Surrogate-model predictions

With ML-predicted HSE06, we obtain for Sc at a Hf site paired with W substituting for Hf in HfO2 (space group Pca21) (remark: shallow levels aren't counted) a transition level above valence band (0/-1) of 3.67 eV.
With surrogate HSE06, we obtain for a vacancy of Zr next to interstitial Mn in Hf0.5Zr0.5O2 in hafnia's polar orthorhombic form, with Hf and Zr in alternate (001) planes (remark: shallow levels aren't counted) a ε(-2/-3) referenced to the valence band edge of 4.02 eV.